Estimates for ideal, clean interfaces

estimated r2SCAN+rVV10 gives a Ti$_{9}$Se$_{2}$(010)/ScRh$_{3}$(100) junction a work of separation of 4.01 J/m².

estimated r2SCAN+rVV10 predicts that a NiGe(001)/NbTe$_{2}$(20$\bar{1}$) junction has a work of separation of 0.81 J/m².

estimated r2SCAN+rVV10 gives a film of TiAl(101) on LiYF$_{4}$(101) (remark: this method failed a lab check: a work of adhesion's change between two substrates) a work of separation of 0.7 J/m².

estimated r2SCAN+rVV10 predicts that a Rh$_{2}$P(100)/PrOCl(001) junction (remark: this method failed a lab check: work of separation) has a work of separation of 1.03 J/m².

estimated r2SCAN+rVV10 predicts that a TiW(111) [bcc (111)]/Fe$_{2}$O$_{3}$(0001) junction (remark: this method failed a lab check: work of separation) has a work of separation of 4.2 J/m².

estimated r2SCAN+rVV10 gives a film of Cu(111) on C-terminated Ti$_{3}$AlC(001) (remark: this method has passed no lab check, and failed one on pairs that react) a work of separation of 2.84 J/m².

estimated r2SCAN+rVV10 predicts that a CuAu$_{3}$(100)/SiC(100) [F$\bar{4}$3m] junction (remark: this method failed a lab check: work of separation) has a work of separation of 3.97 J/m².

estimated r2SCAN+rVV10 gives a PtGe(001)/Cu$_{2}$WS$_{4}$(001) junction (remark: this method failed a lab check: work of separation) a work of separation of 0.47 J/m².

estimated r2SCAN+rVV10 predicts that a NbGa$_{3}$(001)/ZrMo$_{2}$(100) junction has a work of separation of 4.43 J/m².

estimated r2SCAN+rVV10 gives a HfB$_{2}$(10$\bar{1}$1)/Cr$_{3}$Si(110) junction a work of separation of 4.95 J/m².

estimated r2SCAN+rVV10 predicts that P3121 IrGe4(0001) on I41/amd Sn(110) has a work of separation of 1.69 J/m².

estimated r2SCAN+rVV10 gives P63/mmc Nb2AlC(0001) on I4/mmm SrGa4(101) a work of separation of 3.43 J/m².

estimated r2SCAN+rVV10 gives a Ti$_{5}$Si$_{3}$(0001)/CaZnF$_{4}$(112) junction (remark: this method failed a lab check: work of separation) a work of separation of 1.63 J/m².

estimated r2SCAN+rVV10 gives R-3m LiPb(10-11) on R-3m KLaO2(10-14) (remark: this method failed a lab check: work of separation) a work of separation of 0.65 J/m².

estimated r2SCAN+rVV10 predicts that Fm-3m Cu(100) on Fm-3m YH2(111) has a work of separation of 1.98 J/m².

estimated r2SCAN+rVV10 predicts that P63/mmc Li3P(0001) on P2/c LuTaO4(010) has a work of separation of 0.62 J/m².